Within ML-HSE06, substitutional Y on the Sr site (YSr) in trigonal Sr2Zn2O2SeS in No. 156 (remark: further charges may be stable) is found to have a transition level above valence band (+1/0) of 3.11 eV.
Within ML-DD-RSH-CAM, interstitial H in Ag10Si4O13 in P-1 (remark: further charges may be stable) is found to have a transition level above valence band (+1/0) of 2.45 eV.
Within ML-DD-RSH-CAM, a S vacancy (VS) in orthorhombic ThS2 in No. 61 (remark: further charges may be stable) is found to have a transition level above valence band (+1/0) of 1.93 eV.
A F interstitial (F_{i}) in orthorhombic ZnF2 in No. 60 was studied in ML-HSE06 (remark: further charges may be stable), where its transition level above valence band (+1/0) equals 0.47 eV.
An O interstitial (O_{i}) in trigonal Rb2Al2Sb2O7 in No. 164 was studied in ML-HSE06 (remark: further charges may be stable), where its transition level above valence band (+1/0) equals 0.70 eV.
Within ML-HSE06, substitutional Fe on the Mg site (FeMg) in tetragonal MgBeSn2As4 in No. 82 (remark: further charges may be stable) is found to have a transition level above valence band (+1/0) of 0.21 eV.
Within ML-r2SCAN with HSE06 band edges, substitutional Dy on the Cd site (DyCd) in monoclinic Ag2CdIn2S5 in No. 8 (remark: further charges may be stable; 4f levels left out) is found to have a transition level above valence band (+1/0) of 1.09 eV.
Within ML-HSE06, Si on Ga's site in Sr2Ga2O5 in Ima2 (remark: further charges may be stable) is found to have a transition level above valence band (+1/0) of 3.48 eV.
Substitutional Br on the Se site (Br_{Se}) in rhombohedral Ag3VSe3S in No. 160 was studied in ML-r2SCAN+rVV10 with HSE06 band edges (remark: further charges may be stable), where its transition level above valence band (+1/0) equals 0.34 eV.
Substitutional I on the O site (IO) in monoclinic BPO3 in No. 14 was studied in ML-r2SCAN+rVV10 with HSE06 band edges (remark: further charges may be stable), where its transition level above valence band (+1/0) equals 2.92 eV.
Within ML-HSE06, a P interstitial (P_{i}) in orthorhombic AsP in No. 62 (remark: further charges may be stable) is found to have a transition level above valence band (+1/0) of 0.37 eV.
Within ML-HSE06, interstitial H in Li2Ti6O13 in C2/m (remark: further charges may be stable) is found to have a transition level above valence band (+1/0) of 3.95 eV.
O vacancy in SrMoO4 in C2/m was studied in ML-DD-RSH-CAM (remark: further charges may be stable), where its transition level above valence band (+1/0) equals 5.42 eV.
Within ML-HSE06, substitutional P on the C site (PC) in tetragonal Al4C2SeS in No. 82 (remark: further charges may be stable) is found to have a transition level above valence band (+1/0) of 2.26 eV.
An O vacancy (VO) in cubic Cs2LiPO4 in No. 216 was studied in ML-DD-RSH-CAM (remark: further charges may be stable), where its transition level above valence band (+1/0) equals 4.29 eV.
Within ML-HSE06, substitutional C on the As site (CAs) in tetragonal Sr4SbAsO in No. 107 (remark: further charges may be stable) is found to have a transition level above valence band (+1/0) of 0.44 eV.
Substitutional N on the O site (NO) in rhombohedral ZnInGaO4 in No. 160 was studied in ML-r2SCAN with HSE06 band edges (remark: further charges may be stable), where its transition level above valence band (+1/0) equals 0.42 eV.
Within ML-HSE06, a Pd interstitial (Pd_{i}) in cubic BaF2 in No. 225 (remark: further charges may be stable) is found to have a transition level above valence band (+1/0) of 4.89 eV.
Within ML-HSE06, substitutional Ba on the Sr site (BaSr) in orthorhombic SrMgGe in No. 62 (remark: further charges may be stable) is found to have a transition level above valence band (+1/0) of 0.01 eV.
Substitutional As on the S site (AsS) in monoclinic Ag8GaRh7S16 in No. 12 was studied in ML-HSE06 (remark: further charges may be stable), where its transition level above valence band (+1/0) equals 0.09 eV.
Substitutional Pm on the Ge site (PmGe) in orthorhombic MgAl2GeAs4 in No. 31 was studied in ML-HSE06 (remark: further charges may be stable; 4f levels left out), where its transition level above valence band (+1/0) equals 0.15 eV.
Within ML-HSE06, interstitial As in Al2SbAs in P31m (remark: further charges may be stable) is found to have a transition level above valence band (+1/0) of 0.36 eV.
Within ML-r2SCAN with HSE06 band edges, a N interstitial (N_{i}) in triclinic C15H16ClN3O4 in No. 2 (remark: further charges may be stable) is found to have a transition level above valence band (+1/0) of 0.92 eV.
Substitutional Sc on the Cs site (ScCs) in monoclinic CsK3Bi2O5 in No. 8 was studied in ML-DD-RSH-CAM (remark: further charges may be stable), where its transition level above valence band (+1/0) equals 4.14 eV.
Within ML-DD-RSH-CAM, Si on Ga's site in CaGaF5 in C2/c (remark: further charges may be stable) is found to have a transition level above valence band (+1/0) of 8.97 eV.
Within ML-r2SCAN with HSE06 band edges, substitutional Pm on the Ag site (PmAg) in cubic Ag2O in No. 224 (remark: further charges may be stable; 4f levels left out) is found to have a transition level above valence band (+1/0) of 1.05 eV.
Substitutional F on the O site (FO) in rhombohedral Na3CuNb4O12 in No. 148 was studied in ML-r2SCAN with HSE06 band edges (remark: further charges may be stable), where its transition level above valence band (+1/0) equals 1.83 eV.
Within ML-DD-RSH-CAM, N on Ga's site in Ga27P26N in P1 (remark: further charges may be stable) is found to have a transition level above valence band (+1/0) of 0.60 eV.
S on In's site in In4As3P in P-43m was studied in ML-HSE06 (remark: further charges may be stable), where its transition level above valence band (+1/0) equals 0.57 eV.
Substitutional F on the O site (FO) in monoclinic BaTi5O11 in No. 14 was studied in ML-HSE06 (remark: further charges may be stable), where its transition level above valence band (+1/0) equals 3.74 eV.
Within ML-r2SCAN with HSE06 band edges, Al on Be's site in BeZnGe2As4 in I-4 (remark: further charges may be stable) is found to have a transition level above valence band (+1/0) of 1.29 eV.
A H interstitial (H_{i}) in rhombohedral Y6MoO12 in No. 148 was studied in ML-HSE06 (remark: further charges may be stable), where its transition level above valence band (+1/0) equals 2.78 eV.